Estimates for ideal, clean interfaces

1. Ba4Ta2O9(0001)/KPrO2(0001): surrogate r2SCAN+rVV10 work of interfacial separation 1.05 J m⁻²
2. NiSb(10-11)/Na(100): surrogate r2SCAN+rVV10 work of interfacial separation 1.25 J m⁻²
3. Cmcm HfSi2(021) on Pm-3m NiAl(110): surrogate r2SCAN+rVV10 work of interfacial separation 2.81 J m⁻²
4. Bi3Se4(0001)/Pt2B(0001): surrogate r2SCAN+rVV10 work of interfacial separation 1.47 J m⁻²
5. Cu2ZnSiTe4(001)/AlAs(110): surrogate r2SCAN+rVV10 work of interfacial separation 0.53 J m⁻²
6. Ti2GaN(0001)/ZrSe2(0001): surrogate r2SCAN+rVV10 (remark: this method failed a lab check: work of separation) work of interfacial separation 2.25 J m⁻²
7. I4/mmm Y2BiO2(001) on R-3m RbTmO2(10-11): surrogate r2SCAN+rVV10 (remark: this method failed a lab check: work of separation) work of interfacial separation 0.54 J m⁻²
8. AlInAs2(112) [zincblende (110)]/Mg3P2(110): surrogate r2SCAN+rVV10 work of interfacial separation 1.63 J m⁻²
9. P63mc CdSe(10-10) on R-3m KLaTe2(10-11): surrogate r2SCAN+rVV10 work of interfacial separation 0.38 J m⁻²
10. LaCuO3(10-14)/Cu3NbSe4(110): surrogate r2SCAN+rVV10 (remark: this method failed a lab check: work of separation) work of interfacial separation 0.93 J m⁻²
11. Au(111) coating on VN(110): surrogate r2SCAN+rVV10 (remark: this method has passed no lab check, and failed one on pairs that react) work of separation (WoS) 2.08 J m⁻²
12. WC(11-20)/Ta5Si3(110): surrogate r2SCAN+rVV10 work of interfacial separation 4.82 J m⁻²
13. CaMg2N2(10-11)/MgTe2(100): surrogate r2SCAN+rVV10 work of interfacial separation 0.58 J m⁻²
14. Mo3Te4(01-12)/PdGa(110): surrogate r2SCAN+rVV10 work of interfacial separation 1.19 J m⁻²
15. P63/mmc Tm(0001) on Pnma YF3(111): surrogate r2SCAN+rVV10 (remark: this method failed a lab check: work of separation) work of interfacial separation 1.41 J m⁻²
16. Pd(001) coating on C-ended W2C(110): surrogate r2SCAN+rVV10 (remark: this method has passed no lab check, and failed one on pairs that react) work of separation (WoS) 3.62 J m⁻²